Properties predicted by machine learning for known or invented materials (not first-principles results).

[ML-r2SCAN] amorphous ZrO₂/crystalline Hf₃MoC₄ interface (remark: a learned potential made the glass): unrelaxed W_sep = 2.22 J m⁻²
[ML-r2SCAN] amorphous HfSiO₄/crystalline PbZrN₂ interface (remark: a learned potential made the glass): unrelaxed W_sep = 0.99 J m⁻²
[ML-r2SCAN] amorphous Al₂O₃/LaMg interface, with 7 O/nm² at the interface (remark: a learned potential made the glass): unrelaxed W_sep = 2.65 J m⁻²
[ML-r2SCAN] crystalline NiW on amorphous HfO2 with 2 O/nm² between them (remark: a learned potential made the glass): unrelaxed W_sep = 2.98 J m⁻²